| formula | space group | case | method | remark | result |
|---|---|---|---|---|---|
| YSi3IrO9 | Ibam | - | ML-r2SCAN+rVV10 | - | energy of formation -2.75 eV per atom |
| crystalline Ta3NbN4 on an Al2O3 substrate | - | - | ML-r2SCAN | a learned potential made the glass; this method failed a lab check | effective work function 4.99 eV |
| NiZr on an Al2O3 substrate | - | - | ML-r2SCAN | a learned potential made the glass | unrelaxed work of separation 2.96 J/m² |
| Pnma IrSi(101) on I-42m Cu2CdSnTe4(101) | - | - | ML-r2SCAN+rVV10 with HSE06 band edges | this method failed a lab check | electron barrier 0.19 eV |
| Ir7Cu | Fm-3m | neutral Ir-site vacancy, μ_Ir at the Ir-rich limit | ML-r2SCAN | - | defect formation energy 1.48 eV |
| non-crystalline SiO2–Sc2O3–TiO2 (82 mol% SiO2, 9.3 mol% Sc2O3, 8.7 mol% TiO2) | - | - | ML-r2SCAN | a learned potential made the glass | formation energy -3.04 eV/atom |
| Zr5Si3Bi | P63/mcm | - | ML-r2SCAN | - | plasma frequency 2.64 eV |
| Zr3B (1 1 0) surface | Pnma | - | an ML model of the study of adsorption in HSE06+D4 (starting from r2SCAN's structures) | - | adsorption energy of CO by HSE06+D4 -3.58 eV |
| Hg2Ge2AsP3 | C2 | Al in an interstitial position | an ML model of the study of a defect (r2SCAN, against HSE06's band edges) | further charges may be stable | defect's formation energy in mid-gap, under the growth that favours it 2.81 eV |
| In0.3125Al0.6875As0.6875Sb0.3125/InAlAs (87.5% In) heterojunction, strained to GaAs (110) | - | - | ML-HSE06 + spin-orbit coupling | this method failed a lab check | electron barrier from the first layer into the second -0.42 eV |
| non-crystalline Mo57Si43 (at.%, ρ = 2.171 g/cm³) | - | - | ML-r2SCAN+rVV10 | a learned potential made the glass | Young's modulus 201 GPa |
| IrSn2 on AlN(0001) | - | - | ML-r2SCAN | - | interface energy 2.21 J/m² |